Estimates for ideal, clean interfaces

* bcc Li(110) grown on cubic SrF2(111): estimated r2SCAN+rVV10 (remark: this method failed a lab check: work of separation) interface separation energy 0.5 J m⁻²
* cubic HfRu(111) grown on rhombohedral PtTe(0001): estimated r2SCAN+rVV10 interface separation energy 2.4 J m⁻²
* cubic ZrRh3(100) grown on tetragonal NbAs(001): estimated r2SCAN+rVV10 interface separation energy 5 J m⁻²
* cubic TiIr3(100) grown on NiAs-type RhTe(10-10): estimated r2SCAN+rVV10 interface separation energy 3.2 J m⁻²
* tetragonal Ti5Si4(101) grown on hexagonal TiSe(10-10): estimated r2SCAN+rVV10 interface separation energy 2.2 J m⁻²
* Pu2C3-type Y2C3(110) grown on tetragonal BaTiO3(100): estimated r2SCAN+rVV10 (remark: this method failed a lab check: work of separation) interface separation energy 3 J m⁻²
* R-3m PdCoO2(01-15) on P63mc CdS(0001)A: estimated r2SCAN+rVV10 (remark: this method failed a lab check: work of separation) interface separation energy 1.7 J m⁻²
* cubic Nb3Ge(111) grown on hexagonal Mg(10-10): estimated r2SCAN+rVV10 interface separation energy 2.2 J m⁻²
* antiperovskite Ti3InN(110) grown on orthorhombic Zn2SnO4(010) [spinel (110)]: estimated r2SCAN+rVV10 (remark: this method failed a lab check: work of separation) interface separation energy 5.2 J m⁻²
* P3221 SiO2(01-11) on I4/mmm Ba2ZrS4(001): estimated r2SCAN+rVV10 interface separation energy 1.5 J m⁻²
* cubic YPt3(100) grown on cubic MgSe2(100): estimated r2SCAN+rVV10 (remark: this method failed a lab check: work of separation) interface separation energy 1.8 J m⁻²
* cubic Ba2MgWO6(110) grown on tetragonal SnO2(100): estimated r2SCAN+rVV10 interface separation energy 1.3 J m⁻²
* hexagonal ZrB2(0001) grown on orthorhombic SrRuO3(100): estimated r2SCAN+rVV10 interface separation energy 4 J m⁻²
* trigonal Ta2C(0001) grown on tetragonal Pt3Ge(211): estimated r2SCAN+rVV10 interface separation energy 5.2 J m⁻²
* cubic V3Sn(110) grown on cubic V3Sb(110): estimated r2SCAN+rVV10 interface separation energy 6.9 J m⁻²
* scheelite-type SrZnF4(101) grown on cubic Rb2PbCl6(100): estimated r2SCAN+rVV10 interface separation energy 0.4 J m⁻²
* hexagonal Ho(0001) grown on trigonal SiO2(10-10): estimated r2SCAN+rVV10 (remark: this method failed a lab check: work of separation) interface separation energy 3.5 J m⁻²
* P-6m2 WC(10-10) on I4/mcm Ba3SiO5(001): estimated r2SCAN+rVV10 (remark: this method failed a lab check: work of separation) interface separation energy 0.8 J m⁻²
* monoclinic TaSe3(001) grown on tetragonal Tb2O2Te(103): estimated r2SCAN+rVV10 (remark: this method failed a lab check: work of separation) interface separation energy 0.6 J m⁻²
* I4/mmm Y2BiO2(101) on Cmc21 Ge2ON2(110): estimated r2SCAN+rVV10 (remark: this method failed a lab check: work of separation) interface separation energy 2 J m⁻²
* cubic CoAl(110) grown on bcc Mo(100): estimated r2SCAN+rVV10 interface separation energy 4.3 J m⁻²
* cubic LaRh2(110) grown on monoclinic La2Si2O7(011): estimated r2SCAN+rVV10 (remark: this method failed a lab check: work of separation) interface separation energy 1.6 J m⁻²
* Nb(110) on Li3PO4(010) (lithiophosphate structure): estimated r2SCAN+rVV10 (remark: this method failed a lab check: a work of adhesion's change between two substrates) work of interfacial separation per unit area 0.7 J m⁻²
* I-4 BAsO4(100) on Fm-3m MgO(100): estimated r2SCAN+rVV10 interface separation energy 0.5 J m⁻²